At the ML-r2SCAN level, Cr on AlAs(110) shows a γ_int of 1.8 J/m2.
According to ML-r²SCAN+rVV10, the (011̄) surface plane of Sc₇Pa₃Tc₆Pd₂ (space group P1̄, no. 2) has a work function φ of 3.5 eV.
According to ML-r2SCAN, the (010) surface plane of In₄Fe₂O₉ (space group Cmcm, no. 63) has a VBM depth below vacuum of 6.1 eV.
According to ML-HSEsol, Y₄SnSe₈ (space group R3m, no. 160) has a static relative permittivity of 12.
According to ML-r²SCAN+rVV10, BaSn3S6 (space group P21/m) (remark: without LO-TO splitting) has a top zone-centre optical mode of 338 1/cm.
According to ML-r2SCAN, a-Al₀.₇₄Cu₀.₂₂Ni₀.₀₄ (remark: a learned potential made the glass) has a ΔE_form of -0.1 eV atom⁻¹.
According to ML-r²SCAN+U and HSE06, La₂VFeO₆ (space group R3̄, no. 148) has an ion-clamped dielectric constant of 5.5.
At the ML-r2SCAN level, a dilute Ir solute in Pt (space group Im-3m) shows a heat of solution with respect to the pure elemental solute of 0.1 eV.
According to ML-HSE06, GdIBr (space group P1̄, no. 2) has an estimated band-gap energy of 1.0 eV.
At the ML-r²SCAN+rVV10 level, non-crystalline Ti₀.₆₂Zr₀.₂₉Mg₀.₀₉Ox (remark: a learned potential made the glass) shows a mass density of 4.4 g/cm^3.
At the ML model of a learned potential level, non-crystalline Si₀.₇₁Ta₀.₁₆Y₀.₁₃Ox shows a mass density of 3.4 g/cm^3.
According to ML-HSE06, Cd₂Ge₇O₁₆ (space group P4̄b2, no. 117) has a formation energy from the elements of -1.6 eV atom⁻¹.
At the ML-r²SCAN+rVV10 level, non-crystalline La₀.₆₆Si₀.₃₄Ox (remark: a learned potential made the glass) shows a Young's modulus of 78 GPa.
According to ML-PBEsol, the (101̄0) surface plane of Nb₂HfGe (space group P6₃/mmc, no. 194) has a work function φ of 4.2 eV.
According to ML-HSE06, Ca₂Cd₂Te₃Se (space group C2, no. 5) has an ion-clamped dielectric constant of 5.1.
According to ML-r2SCAN, MgNi2IrC (space group P4/mmm) has an intraband plasma frequency of 3.8 eV.